Machine-learning estimates, not calculations

| compound | symmetry | case | method | remark | result |
|---|---|---|---|---|---|
| wurtzite GaN | P63mc | Hf on Ga's site next to interstitial F | ML-HSE06 | shallow levels aren't counted | transition level above valence band (+1/0) 0.23 eV |
| h-BN | - | complex of rhenium substituting for boron and tantalum substituting for boron | ML-estimated HSE06 | shallow levels aren't counted | transition level above valence band (0/-1) 4.46 eV |
| monoclinic HfO2 | P21/c | In on Hf's site next to Nb on Hf's site | ML-HSE06 | shallow levels aren't counted | transition level above valence band (0/-1) 4.02 eV |
| 4H-SiC | - | complex of tungsten substituting for carbon and nickel at an interstitial site | ML-estimated HSE06 | shallow levels aren't counted | transition level above valence band (+2/+1) 1.53 eV |
| magnesium oxide MgO | - | complex of scandium substituting for magnesium and iron at an interstitial site | ML-predicted HSE06 | shallow levels aren't counted | transition level above valence band (+2/+1) 4.17 eV |
| antiferrodistortive SrTiO3 | - | complex of rhenium substituting for titanium and nickel at an interstitial site | ML-HSE06 | shallow levels aren't counted | transition level above valence band (0/-1) 3.27 eV |
| C | #227 | gallium-vacancy complex | ML-estimated HSE06 | shallow levels aren't counted | transition level above valence band (0/-1) 1.46 eV |
| Si | - | complex of copper at an interstitial site and the silicon self-interstitial | ML-HSE06 | shallow levels aren't counted | transition level above valence band (0/-1) 0.95 eV |
| alpha-Al2O3 | R-3c | C on Al's site next to Sn on Al's site | ML-HSE06 | shallow levels aren't counted | transition level above valence band (-2/-3) 6.14 eV |
| 2H-WS2 | P63/mmc | Sn on W's site next to Ta on W's site | estimated HSE06 | shallow levels aren't counted | transition level above valence band (-1/-2) 0.69 eV |
| 2H-WSe2 | - | complex of silver substituting for tungsten and scandium substituting for tungsten | ML-predicted HSE06 | shallow levels aren't counted | transition level above valence band (-1/-2) 0.91 eV |
| zinc-blende AlAs | F-43m | Be on Al's site next to Cd on Al's site | surrogate HSE06 | shallow levels aren't counted | transition level above valence band (-1/-2) 0.25 eV |
| HfSiO4 | #141 | complex of iron substituting for silicon and iron at an interstitial site | ML-HSE06 | shallow levels aren't counted | transition level above valence band (-2/-4) 7.1 eV |
| monoclinic Ga2O3 | - | complex of lanthanum substituting for gallium and lithium at an interstitial site | estimated HSE06 | shallow levels aren't counted | transition level above valence band (+2/+1) 0.34 eV |
| alpha-SnO | #129 | complex of fluorine substituting for oxygen and beryllium at an interstitial site | ML-estimated HSE06 | shallow levels aren't counted | transition level above valence band (+3/+1) 0.54 eV |
| α-quartz SiO2 | #154 | complex of carbon substituting for silicon and lithium at an interstitial site | estimated HSE06 | shallow levels aren't counted | transition level above valence band (+2/+1) 0.06 eV |
| rutile TiO2 | P42/mnm | Ti on O's site next to W on Ti's site | ML-HSE06 | shallow levels aren't counted | transition level above valence band (+6/+4) 2.28 eV |
| 2H-MoS2 | P63/mmc | Cu on Mo's site next to interstitial Ni | ML-estimated HSE06 | shallow levels aren't counted | transition level above valence band (-1/-2) 1.02 eV |
| Ge | - | complex of chlorine at an interstitial site and vanadium at an interstitial site | surrogate HSE06 | shallow levels aren't counted | transition level above valence band (+1/0) 0.43 eV |
| copper oxide Cu2O | #224 | complex of tin substituting for copper and tungsten substituting for copper | ML-estimated HSE06 | shallow levels aren't counted | transition level above valence band (+2/+1) 0.86 eV |
| zinc-blende SiGe | F-43m | Ga on Si's site next to Ni on Ge's site, an ordered alloy | ML-predicted HSE06 | shallow levels aren't counted | transition level above valence band (0/-1) 0.37 eV |
| indium phosphide InP | - | complex of iodine substituting for phosphorus and chlorine at an interstitial site | surrogate HSE06 | shallow levels aren't counted | transition level above valence band (+3/+1) 0.17 eV |
| cubic Y2O3 | #206 | complex of gallium substituting for yttrium and germanium substituting for yttrium | ML-HSE06 | shallow levels aren't counted | transition level above valence band (-1/-2) 5.06 eV |
| zircon-type ZrSiO4 | - | complex of silver substituting for silicon and nitrogen at an interstitial site | surrogate HSE06 | shallow levels aren't counted | transition level above valence band (0/-1) 2.25 eV |
| β-Si3N4 | - | complex of carbon substituting for silicon and carbon substituting for silicon | surrogate HSE06 | shallow levels aren't counted | transition level above valence band (+2/+1) 0.05 eV |
| gallium antimonide GaSb | - | complex of chromium at an interstitial site and nickel at an interstitial site | ML-HSE06 | shallow levels aren't counted | transition level above valence band (+1/0) 0.41 eV |
| monoclinic ZrO2 | #14 | complex of arsenic substituting for oxygen and lutetium substituting for zirconium | surrogate HSE06 | shallow levels aren't counted | transition level above valence band (0/-2) 2.74 eV |
| Si2N2O | #36 | complex of cadmium substituting for silicon and a silicon vacancy | ML-predicted HSE06 | shallow levels aren't counted | transition level above valence band (-1/-2) 3 eV |
| rhombohedral LaAlO3 | - | complex of titanium substituting for lanthanum and an oxygen vacancy | surrogate HSE06 | shallow levels aren't counted | transition level above valence band (+1/0) 4 eV |
| gallium arsenide GaAs | - | complex of a gallium vacancy and nickel at an interstitial site | ML-estimated HSE06 | shallow levels aren't counted | transition level above valence band (0/-1) 0.07 eV |
| rutile SnO2 | P42/mnm | C on O's site next to Sr on Sn's site | estimated HSE06 | shallow levels aren't counted | transition level above valence band (+2/0) 2.42 eV |
| aluminum nitride AlN | - | complex of arsenic substituting for aluminum and carbon substituting for nitrogen | ML-HSE06 | shallow levels aren't counted | transition level above valence band (+1/0) 3.93 eV |